Machine-learning estimates, not calculations

According to ML-HSE, interstitial C next to interstitial Cl in 4H-SiC (P63mc) has a binding energy (positive if they attract) (C_i(+2) + Cl_i(+1) → C_i–Cl_i(+3)) of 0.18 eV.

At the ML-estimated HSE level, Be on In's site next to N on O's site in bixbyite In2O3 (Ia-3) shows a binding energy (positive if they attract) (Be_In(0) + N_O(+4) → Be_In–N_O(+4)) of 2.97 eV.

According to ML-estimated HSE, a substitutional zinc dopant neighboring a vanadium interstitial in diamond-cubic germanium has a binding energy (positive if they attract) (between neutral defects) of 2.35 eV.

At the estimated HSE level, the iron-tellurium pair (FeIn–TeP) in zinc-blende indium monophosphide (F-43m, cubic) shows a binding energy (positive if they attract) (Fe_In(-1) + Te_P(+1) → Fe_In–Te_P(0)) of 0.63 eV.

At the estimated HSE level, Cl on O's site next to interstitial Zn in wurtzite ZnO (P63mc) shows a binding energy (positive if they attract) (Fermi level at the conduction band's bottom) of -0.62 eV.

At the ML-HSE level, La on Zr's site next to Si on O's site in monoclinic ZrO2 (P21/c) shows a binding energy (positive if they attract) (La_Zr(-1) + Si_O(+2) → La_Zr–Si_O(+1)) of 1.1 eV.

At the ML-estimated HSE level, the aluminum-sodium pair (AlSi–NaSi) in sinoite (disilicon dinitride oxide) shows a binding energy (positive if they attract) (Al_Si(0) + Na_Si(+1) → Al_Si–Na_Si(+1)) of 0.98 eV.

According to ML-HSE, the carbon-tantalum pair (CAl–TaAl) in corundum (aluminum(III) oxide) has a binding energy (positive if they attract) (C_Al(-1) + Ta_Al(0) → C_Al–Ta_Al(-1)) of 3.17 eV.

According to estimated HSE, the chlorine-hydrogen pair (Cl_Sb–H_i) in zinc-blende gallium(III) antimonide has a binding energy (positive if they attract) (Fermi level at the valence band's top) of 0.57 eV.

According to surrogate HSE, the scandium-nitrogen pair (Sc_Hf–N_i) in monoclinic hafnium(IV) oxide (P2_1/c, monoclinic) has a binding energy (positive if they attract) (Sc_Hf(-1) + N_i(-3) → Sc_Hf–N_i(-4)) of -0.44 eV.

At the ML-predicted HSE level, the lithium-magnesium pair (LiGa–MgGa) in zinc-blende gallium monoarsenide (F-43m, cubic) shows a binding energy (positive if they attract) (between neutral defects) of 0.28 eV.

According to surrogate HSE, the indium-lithium pair (InAl–LiAl) in wurtzite aluminium nitride (P6_3mc, hexagonal) has a binding energy (positive if they attract) (between neutral defects) of 0.08 eV.

At the ML-predicted HSE level, the carbon-phosphorus pair (CAl–PO) in rhombohedral perovskite lanthanum aluminium oxide shows a binding energy (positive if they attract) (Fermi level at the valence band's top) of 0.82 eV.

According to surrogate HSE, the fluorine-lanthanum pair (FAs–LaGa) in CuAu-I ordered In0.5Ga0.5As (P-4m2, tetragonal) (ordered alloy structure) has a binding energy (positive if they attract) (F_As(+1) + La_Ga(0) → F_As–La_Ga(+1)) of 1.13 eV.

At the ML-predicted HSE level, the bismuth-chromium pair (Bi_Si–Cr_i) in c-elemental silicon shows a binding energy (positive if they attract) (Bi_Si(0) + Cr_i(+1) → Bi_Si–Cr_i(+1)) of 0.26 eV.

According to ML-estimated HSE, the iron-manganese pair (FeTi–MnSr) in tetragonal strontium titanium trioxide has a binding energy (positive if they attract) (Fe_Ti(-2) + Mn_Sr(-1) → Fe_Ti–Mn_Sr(-3)) of 0 eV.